Formula & Method & Remark & Ideal work of separation [J/m²] \\
\hline
Fe(110) on PdSi(011) (MnP structure) & ML-r2SCAN+rVV10 & this method failed a lab check & 3.51 \\
K(110) deposited on Ru-terminated RuSi(111) & ML-r2SCAN+rVV10 & this method failed a lab check & 1.26 \\
CuPd(110) deposited on TiSi-terminated Ti$_{5}$Si$_{3}$(0001) & ML-r2SCAN+rVV10 & this method failed a lab check & 3.87 \\
CuAu(101) deposited on TiSi-terminated Ti$_{5}$Si$_{3}$(0001) & ML-r2SCAN+rVV10 & this method failed a lab check & 2.92 \\
NiAl(110) deposited on V$_{2}$O$_{5}$(001) & ML-r2SCAN+rVV10 & this method failed a lab check & 1.41 \\
Os(0001) deposited on Si$_{2}$N$_{2}$O(110) & ML-r2SCAN+rVV10 & this method failed a lab check & 2.12 \\
Ni(111) deposited on WB(112) & ML-r2SCAN+rVV10 & this method failed a lab check & 4.52 \\
Re(0001) deposited on KCl(110) & ML-r2SCAN+rVV10 & this method failed a lab check & 0.52 \\
Ag(001) deposited on quartz-structured GeO$_{2}$(0001) & ML-r2SCAN+rVV10 & this method failed a lab check & 0.45 \\
Al(111) deposited on WSi-terminated W$_{5}$Si$_{3}$(110) & ML-r2SCAN+rVV10 & this method failed a lab check & 3.49 \\
In(101) deposited on MoO$_{3}$(100) & ML-r2SCAN+rVV10 & this method failed a lab check & 0.72 \\
Tl(0001) deposited on Al-terminated LiAlO$_{2}$(101) & ML-r2SCAN+rVV10 & this method failed a lab check & 0.66 \\
Ni(001) on NaTaO3(001) (orthorhombic perovskite structure) & ML-r2SCAN+rVV10 & this method failed a lab check & 1.47 \\
NiAl(110) deposited on B$_{2}$O$_{3}$(01$\bar{1}$1) & ML-r2SCAN+rVV10 & this method failed a lab check & 0.27 \\
Ni(001) on OsB2(210) (ruthenium diboride structure) & ML-r2SCAN+rVV10 & this method failed a lab check & 4.08 \\
Al$_{3}$Sc(111) deposited on KTaO$_{3}$(110) & ML-r2SCAN+rVV10 & this method failed a lab check & 1.15 \\
Re(0001) deposited on Pd-terminated PdCoO$_{2}$(0001) & ML-r2SCAN+rVV10 & this method failed a lab check & 5.47 \\
Al(001) on Sr-ended SrMoO3(001) (cubic perovskite structure) & ML-r2SCAN+rVV10 & this method failed a lab check & 1.23 \\
CuAu(101) deposited on KCl(110) & ML-r2SCAN+rVV10 & this method failed a lab check & 0.45 \\
CoAl(110) on TaC(001) (rock salt structure) & ML-r2SCAN+rVV10 & this method failed a lab check & 2.77 \\
CuZn(110) deposited on Ti$_{2}$N(111) & ML-r2SCAN+rVV10 & this method failed a lab check & 2.53 \\
Hf(0001) deposited on N-terminated Ta$_{2}$N(11$\bar{2}$1) & ML-r2SCAN+rVV10 & this method failed a lab check & 4.34 \\
CuPd(110) deposited on B-terminated NbB$_{2}$(0001) & ML-r2SCAN+rVV10 & this method failed a lab check & 3.72 \\
Al(001) deposited on Ti$_{2}$N(101) & ML-r2SCAN+rVV10 & this method failed a lab check & 2.79 \\